These calculated values have been blurred a little, so none is exact

compound; symmetry; case; method; remark; result
sphalerite ZnTe; -; V_Zn-N_Te pair; approximate hybrid DFT (HSE06); "N_Te–v_Zn(+2) can rearrange into a lower defect; the host may rearrange around N_Te–v_Zn(+2); N_Te–v_Zn can rearrange into a lower defect"; pairing energy for Fermi energy at the valence band edge (positive = bound) 0.72 eV
zircon-type HfSiO4; -; Si_Hf-Al_Si pair; approximate hybrid DFT (HSE06); Al_Si–Si_Hf can rearrange into a lower defect; pairing energy for Al_Si′ + Si_Hf^× ⇌ (Al_Si–Si_Hf)′ (positive = bound) 0.34 eV
α-quartz SiO2; P3221; B on Si's site next to C on O's site; approximate hybrid DFT (HSE06); -; pairing energy for B_Si′ + C_O′ ⇌ (B_Si–C_O)′′ (positive = bound) -1.06 eV
beta-Ga2O3; C2/m, monoclinic; H_i-Fe_Ga pair; approximate hybrid DFT (HSE06); -; pairing energy for Fermi energy at the conduction band edge (positive = bound) 0.78 eV
monoclinic ZrO2; P2_1/c, monoclinic; Y_Zr-Ga_Zr pair; approximate hybrid DFT (HSE06); "the host may rearrange around Ga_Zr–Y_Zr(0); the host may rearrange around Ga_Zr(+2); the host may rearrange around Y_Zr(+1)"; pairing energy for Fermi level at the host's own trapped hole's level (positive = bound) 0.59 eV
ordered Hf0.5Zr0.5O2; Pc, monoclinic; Ta_Hf-Sr_Hf pair, ordered alloy; approximate hybrid DFT (HSE06); -; pairing energy for Sr_Hf′′ + Ta_Hf^× ⇌ (Sr_Hf–Ta_Hf)′′ (positive = bound) 0.26 eV
cubic BAs; F-43m, cubic; Si_As-Be_B pair; approximate hybrid DFT (HSE06); -; pairing energy for Be_B′ + Si_As′ + h⁺ ⇌ (Be_B–Si_As)′ (positive = bound) 0.22 eV
ferroelectric orthorhombic HfO2; -; Y_Hf-Si_Hf pair; approximate hybrid DFT (HSE06); -; pairing energy for Si_Hf^× + Y_Hf′ ⇌ (Si_Hf–Y_Hf)′ (positive = bound) 0.18 eV